Estimated by a model fitted to DFT

With ML-predicted r2SCAN+rVV10, we obtain for fcc Ni(110)/hexagonal MoTe₂(0001) (remark: this method failed a lab check: work of separation) an interface separation energy of 1.52 J/m².
With ML-predicted r2SCAN+rVV10, we obtain for L12 NbRh₃(100)/orthorhombic LaScO₃(100) (remark: this method failed a lab check: work of separation) an interface separation energy of 2.08 J/m².
With ML-predicted r2SCAN+rVV10, we obtain for Pt(001) on WO2(111) (tugarinovite structure) (remark: this method has passed no lab check, and failed one on pairs that react) a work of interfacial separation per unit area of 2.22 J/m².
With ML-predicted r2SCAN+rVV10, we obtain for Pm-3m Ti3AlN(110) on Fd-3m Ge(100) (remark: this method failed a lab check: work of separation) an interface separation energy of 4.18 J/m².
With ML-predicted r2SCAN+rVV10, we obtain for hexagonal TiSe(10-10)/tetragonal Ag₂BaGeS₄(001) (remark: this method failed a lab check: work of separation) an interface separation energy of 1.06 J/m².
With ML-predicted r2SCAN+rVV10, we obtain for A15 Nb₃Te(110)/spinel Mg₂GeO₄(110) (remark: this method failed a lab check: work of separation) an interface separation energy of 2.59 J/m².
Calculations on R-3m PdCoO2(01-15) on P-6m2 NbN(10-12) with ML-predicted r2SCAN+rVV10 yield an interface separation energy of 4 J/m².
With ML-predicted r2SCAN+rVV10, we obtain for trigonal Ti₆O(0001)/orthorhombic Al₄CO₄(110) (remark: this method failed a lab check: work of separation) an interface separation energy of 2.17 J/m².